The numbers that follow are not calculations or measurements: all are machine-learned estimates of what the specified method would give. Some random noise has been added.

In the case of a monovacancy with one B and three P substituted in its first shell in Ge, the total binding energy (energy released on assembling the neutral cluster from isolated neutral defects) from estimated HSE06 is 4.7 eV.
The entry for the dopant-decorated vacancy MgZn2V in Si records the estimated HSE06 overall cluster binding energy (all species neutral, positive when more stable than the fully separated parts) as about 5.5 eV.
Next is SiGe, ordered as zinc blende (the real alloy is random) with the Ru_Si substitutional defect sitting right next to B occupying one Ge site (remark: all defects neutral), where estimated HSE06 puts the pairwise binding energy at 0.1 eV.
In this work, the binding energy for a defect pair in SiGe, ordered as zinc blende (the real alloy is random) with an extra Ru atom between lattice sites next to the Y-on-Ge substitution (remark: all defects neutral) at the estimated HSE06 level is 2.7 eV.
Within the estimated HSE06 approximation, the neutral-state binding energy for the nearest-neighbour configuration of a substitutional Fe atom and an interstitial Cu atom in Ge takes the value 1.4 eV.
Within the estimated HSE06 approximation, the binding energy (neutral pair relative to its separate neutral parts, positive if bound) for the Au-on-Si substitution paired with S occupying one Si site at nearest-neighbour distance in silicon takes the value about 1.8 eV.
In this work, the defect-pair binding energy for substitutional Se immediately neighbouring substitutional As in Si (remark: all defects neutral) at the estimated HSE06 level is about 0.63 eV.
Checked the estimated HSE06 total binding energy (energy released on assembling the neutral cluster from isolated neutral defects) for the dopant-decorated vacancy Mg2Bi2V in Ge and got 5.66 eV.
With the estimated HSE06 functional, the pair dissociation energy (energy needed to split the neutral pair into isolated neutral defects) for substitutional Ca on the Ge site in the first coordination shell of Cr at a site normally held by Si in SiGe works out to 2.0 eV.
Checked the estimated HSE06 defect-pair binding energy for a defect pair in germanium with P on a host lattice site next to the Pt_i defect (remark: all defects neutral) and got 1.1 eV.
Result for the defect in Ge made by adding interstitial Mn to a vacancy with one P on neighbouring lattice sites, estimated HSE06 level, incremental binding energy (separate cluster and interstitial minus the combined complex, all neutral): about 4.3 eV.
Property: interstitial trapping energy; system: interstitial S attached to a vacancy with one Mg on neighbouring lattice sites in silicon (remark: all defects neutral); estimated HSE06 value: 4.6 eV.
If you need the neutral binding energy (referenced to the two isolated neutral defects, positive if pairing is favoured) for Pd at a site normally held by Ge with an extra Ni atom between lattice sites as its nearest neighbour in SiGe, ordered as zinc blende (the real alloy is random), estimated HSE06 gives 1.4 eV.
For reference, the estimated HSE06 trap binding energy (last interstitial only, all species neutral, positive if trapped) for a complex of one vacancy and one Ge on adjoining lattice sites in Si (Fd-3m) after capturing an interstitial Li atom is about 1.95 eV.
Estimated HSE06 binding energy (drop in energy from two distant neutral defects to one neutral pair) for SiGe, ordered as zinc blende (the real alloy is random) with a single Na atom replacing Ge sitting right next to the P-on-Si substitution: about 1.8 eV.
As for Mn at a site normally held by Si paired with As substituting for Si at nearest-neighbour distance in silicon, the pair dissociation energy (energy needed to split the neutral pair into isolated neutral defects) with estimated HSE06 comes out at about 1.72 eV.
The estimated HSE06 value of the pair binding strength (energy by which the neutral pair lies below its separate neutral constituents) for an extra W atom between lattice sites and the Ti interstitial side by side in Si (Fd-3m) is 0.7 eV.
